Machine-learning estimates, not calculations

Within ML-estimated r²SCAN+rVV10, tetragonal Th2N2Te (101) on top of tetragonal Tb2O2Te (101) is found to have a work of separation of 1.98 J/m².
Within ML-estimated r²SCAN+rVV10, cubic YMg (100) on top of bcc Na (100) is found to have a work of separation of 0.85 J/m².
Pa-3 CuS2(100) on I41/a BaWO4(001) was studied in ML-estimated r²SCAN+rVV10 (remark: this method failed a lab check: work of separation), where its work of separation equals 0.56 J/m².
Within ML-estimated r²SCAN+rVV10, P6/mmm YSi2(10-10) on Fm-3m Ir(111) is found to have a work of separation of 4.22 J/m².
Ir (001) deposited on B-terminated aluminium diboride-structured HfB2 (0001) was studied in ML-estimated r²SCAN+rVV10 (remark: this method has passed no lab check, and failed one on pairs that react), where its work of separation equals 5.4 J/m².
Within ML-estimated r²SCAN+rVV10, cubic ZrIr3 (110) on top of bcc Cs (110) is found to have a work of separation of 1.25 J/m².
Within ML-estimated r²SCAN+rVV10, cubic LuPd (110) on top of orthorhombic Si2N2O (110) (remark: this method failed a lab check: work of separation) is found to have a work of separation of 2.76 J/m².
Within ML-estimated r²SCAN+rVV10, β-FeSi2 (010) on top of rhombohedral CuAlO2 (01-12) is found to have a work of separation of 1.01 J/m².
Within ML-estimated r²SCAN+rVV10, cubic RuAl (100) on top of hexagonal YCu5 (0001) is found to have a work of separation of 4.39 J/m².
Pm-3m NbO(100) on P-6m2 NbN(10-11) was studied in ML-estimated r²SCAN+rVV10, where its work of separation equals 3.82 J/m².
Within ML-estimated r²SCAN+rVV10, Ibam Ba2ZnAs2(010) on I-4 BAsO4(100) is found to have a work of separation of 0.71 J/m².
Within ML-estimated r²SCAN+rVV10, orthorhombic TaNi3 (010) on top of tetragonal MgF2 (101) (remark: this method failed a lab check: work of separation) is found to have a work of separation of 1.14 J/m².
Within ML-estimated r²SCAN+rVV10, Cmcm YSi(001) on Cmcm TiSi2(010) is found to have a work of separation of 2.17 J/m².
C49 ZrSi2 (021) on top of tetragonal SnO2 (100) was studied in ML-estimated r²SCAN+rVV10 (remark: this method failed a lab check: work of separation), where its work of separation equals 2.1 J/m².
Tl(0001) on Ta-ended TaN(0001) (ε-TaN structure) was studied in ML-estimated r²SCAN+rVV10 (remark: this method has passed no lab check, and failed one on pairs that react), where its work of separation equals 2.8 J/m².
hexagonal VP (10-10) on top of orthorhombic CaSc2O4 (001) was studied in ML-estimated r²SCAN+rVV10 (remark: this method failed a lab check: work of separation), where its work of separation equals 1.05 J/m².
Within ML-estimated r²SCAN+rVV10, cubic PdCu3 (100) on top of orthorhombic Sn2S3 (001) (remark: this method failed a lab check: work of separation) is found to have a work of separation of 1.55 J/m².
hexagonal Ti2InN (0001) on top of hexagonal YCu5 (10-10) was studied in ML-estimated r²SCAN+rVV10, where its work of separation equals 3.6 J/m².
Within ML-estimated r²SCAN+rVV10, monoclinic CaGa4O7 (100) on top of trigonal La2O2S (0001) is found to have a work of separation of 1.73 J/m².
Within ML-estimated r²SCAN+rVV10, C2/c Pd5B2(100) on P2/c ScTaO4(110) (remark: this method failed a lab check: work of separation) is found to have a work of separation of 1.14 J/m².
Within ML-estimated r²SCAN+rVV10, cubic LuPd (100) on top of cubic LaRh2 (100) is found to have a work of separation of 3.42 J/m².
cubic TaN (100) on top of pyrite-type PdSb2 (110) was studied in ML-estimated r²SCAN+rVV10, where its work of separation equals 1.79 J/m².
Within ML-estimated r²SCAN+rVV10, P21/c MoO2(10-1) on Fm-3m CoSi2(111) is found to have a work of separation of 1.71 J/m².
Within ML-estimated r²SCAN+rVV10, orthorhombic CsS (010) on top of trigonal Hf2N2S (0001) is found to have a work of separation of 0.47 J/m².
Within ML-estimated r²SCAN+rVV10, SiC (100) [F-43m] on top of cubic Ge (100) is found to have a work of separation of 3.14 J/m².
orthorhombic Y4C5 (110) on top of orthorhombic antiperovskite Sr3SiO (010) was studied in ML-estimated r²SCAN+rVV10 (remark: this method failed a lab check: work of separation), where its work of separation equals 1.41 J/m².
P63/mmc AuSn(10-10) on Pm-3m ScRh3(100) was studied in ML-estimated r²SCAN+rVV10, where its work of separation equals 2.78 J/m².
cubic HfO2 (110) on top of cubic AgSbF6 (110) was studied in ML-estimated r²SCAN+rVV10, where its work of separation equals 0.79 J/m².
hexagonal SrPd5 (10-10) on top of rhombohedral CdCN2 (01-12) was studied in ML-estimated r²SCAN+rVV10 (remark: this method failed a lab check: work of separation), where its work of separation equals 1.14 J/m².
tetragonal Sn (110) on top of orthorhombic As2SO6 (001) was studied in ML-estimated r²SCAN+rVV10 (remark: this method failed a lab check: work of separation), where its work of separation equals 0.29 J/m².
Within ML-estimated r²SCAN+rVV10, Pm-3m PrMg(100) on Pnma ZrGe(010) is found to have a work of separation of 2.27 J/m².
Within ML-estimated r²SCAN+rVV10, cubic LuRh2 (100) on top of monoclinic CuAl (11-2) is found to have a work of separation of 3.88 J/m².